Surrogate-model predictions

- TmN(100) (Fm-3m) grown on BaZnO₂(01-12) (P3₁21): surrogate r2SCAN+rVV10 work of separation 0.98 J/m²
- TiSb₂(101) (I4/mcm) grown on PbTe(110) (Fm-3m): surrogate r2SCAN+rVV10 (remark: this method failed a lab check: work of separation) work of separation 0.91 J/m²
- ThNiSn(110) (F-43m) grown on Cu₂HgGeS₄(110) (I-42m): surrogate r2SCAN+rVV10 work of separation 2.13 J/m²
- TiSe(10-10) (P6₃/mmc) grown on Rh(111) (Fm-3m): surrogate r2SCAN+rVV10 work of separation 3.06 J/m²